{"compound": "a-W0.93Ti0.07O2.93", "method": "ML-r2SCAN+rVV10", "remark": "a learned potential made the glass", "density [g/cm³]": 5.29}
{"compound": "amorphous W0.74P0.14Ga0.12 alloy", "method": "ML-r2SCAN meta-GGA", "remark": "a learned potential made the glass", "density [g/cm³]": 15.89}
{"compound": "a-B0.74N0.14P0.12", "method": "ML-r2SCAN meta-GGA", "remark": "a learned potential made the glass", "density [g/cm³]": 4.14}
{"compound": "amorphous Ti44S25Te20Se11", "method": "ML-r2SCAN+rVV10", "remark": "a learned potential made the glass", "density [g/cm³]": 4.59}
{"compound": "amorphous silicon zirconium titanium oxynitride (Zr/(Si+Zr+Ti) = 0.12, Ti/(Si+Zr+Ti) = 0.09, N/(N+O) = 0.57)", "method": "ML-r2SCAN+rVV10", "remark": "a learned potential made the glass", "density [g/cm³]": 3.26}
{"compound": "a-Mg0.79P0.17Zr0.04O1.29", "method": "ML-r2SCAN+rVV10", "remark": "a learned potential made the glass", "density [g/cm³]": 3.11}
{"compound": "amorphous Si68Al32 oxynitride with 55% N", "method": "ML-r2SCAN+rVV10", "remark": "a learned potential made the glass", "density [g/cm³]": 2.92}
{"compound": "a-Te0.55Ge0.27Se0.18", "method": "ML-r2SCAN+rVV10", "remark": "a learned potential made the glass", "density [g/cm³]": 5.12}
{"compound": "amorphous hafnium aluminum potassium oxynitride (Al/(Hf+Al+K) = 0.17, K/(Hf+Al+K) = 0.04, N/(N+O) = 0.09)", "method": "ML-r2SCAN+rVV10", "remark": "a learned potential made the glass", "density [g/cm³]": 8.57}
{"compound": "amorphous Sn60Hf25Al15 oxide", "method": "ML-r2SCAN+rVV10", "remark": "a learned potential made the glass", "density [g/cm³]": 6.95}
{"compound": "amorphous Pb53Sb47 oxide", "method": "ML-r2SCAN+rVV10", "remark": "a learned potential made the glass", "density [g/cm³]": 7.13}
{"compound": "amorphous Ta46Al39Zn15 oxide", "method": "ML-r2SCAN+rVV10", "remark": "a learned potential made the glass", "density [g/cm³]": 6.17}
{"compound": "amorphous Co0.7B0.23Al0.07 alloy", "method": "ML-r2SCAN meta-GGA", "remark": "a learned potential made the glass", "density [g/cm³]": 7.79}
{"compound": "amorphous Zn54Sn46 oxide", "method": "ML-r2SCAN+rVV10", "remark": "a learned potential made the glass", "density [g/cm³]": 6.22}
{"compound": "a-Ta0.82W0.08Si0.06Ti0.04O2.49", "method": "ML-r2SCAN+rVV10", "remark": "a learned potential made the glass", "density [g/cm³]": 6.86}
{"compound": "a-Te0.43As0.34Se0.13Y0.1", "method": "ML-r2SCAN+rVV10", "remark": "a learned potential made the glass", "density [g/cm³]": 5.23}